Compound, Space group, System, Method, Remark, Result
SrSnO3/LaScO3 on KTa0.5Nb0.5O3(001), -, -, an ML model of a dielectric-dependent hybrid + spin-orbit coupling, this method failed a lab check, CBO (LaScO3 relative to SrSnO3) 2.47 eV
Al0.75Ga0.25As/In0.0625Al0.9375As heterojunction grown on InAs(001), -, -, ML-HSE06 + spin-orbit coupling, this method failed a lab check, CBO (In0.0625Al0.9375As relative to Al0.75Ga0.25As) 0.02 eV
tetragonal Al2CS, P-4m2, Mg at the Al position (MgAl), ML-r2SCAN with HSE06 band edges, further charges may be stable, acceptor ionization energy (0/1-) 0.93 eV
In0.5Al0.3125Ga0.1875As/Hg0.5Zn0.25Mg0.25Se on GaSb(001), -, -, ML-HSE06 + spin-orbit coupling, this method failed a lab check, VBO (In0.5Al0.3125Ga0.1875As relative to Hg0.5Zn0.25Mg0.25Se) 0.54 eV
Pt(Ti) alloy at 900 K, -, -, ML-DFT-r2SCAN, -, Gibbs free energy of grain boundary segregation 0.04 eV
tetragonal Ca2Ba2Sb2O, I4/mmm, -, ML-DFT-r2SCAN, -, predicted energy gap 0.76 eV
bilayer In2Te3O10, -, -, ML-r2SCAN+rVV10, this method failed a lab check, separation work 0.616 J/m2
orthorhombic Pt2Os, Immm, (103)-oriented surface, ML-RPBE, -, ΔE_N (RPBE) -0.48 eV
orthorhombic germanium diselenide (GeSe2), Fdd2, P at the Ge position (PGe), ML-DD-RSH-CAM, further charges may be stable, acceptor ionization energy (0/1-) 2.12 eV
Ba4Sr8Ta9Co3O36, P2/c, -, ML-DFT-r2SCAN, without LO-TO splitting, highest phonon wavenumber at q = 0 (without LO–TO splitting) 841 cm-1
monoclinic Sc3TlNaTe6, C2, -, ML-DFT-PBEsol, -, ΔE_f -0.99 eV per atom
Mg, Fm-3m, dilute Tl solute, ML-DFT-r2SCAN, -, E_sol relative to the pure solute element -0.09 eV
Mg2AuGa3, P3m1, (0001) surface, ML-DFT-r2SCAN, -, workfunction 3.51 eV
rhombohedral Co3ReGe, R3m, -, ML-DFT-r2SCAN, -, K_0 233 GPa
monoclinic NbTiCu6Te8, C2/m, -, ML-r2SCAN+rVV10, -, bare plasma frequency ω_pl 1.55 eV
trigonal In2Ag3O4, P-3m1, -, ML-DFT-r2SCAN, -, predicted energy gap 0.00 eV